Surrogate-model predictions

Task: estimate the surrogate HSE06 hybrid DFT result for a defect pair of a Li-on-Sc substitution and a C-on-O substitution in cubic scandium oxide.
Answer: pair binding energy for C_O[-] + Li_Sc[2-] → (C_O–Li_Sc)[3-] (positive if bound) -0.64 eV

Q: What does ML-predicted HSE06 hybrid DFT give for a defect pair of a Ta-on-Al substitution and a Sc-on-Al substitution in wurtzite aluminum nitride [P63mc, hexagonal]?
A: The pair binding energy for Sc_Al[0] + Ta_Al[0] → (Sc_Al–Ta_Al)[0] (positive if bound) is 0.42 eV.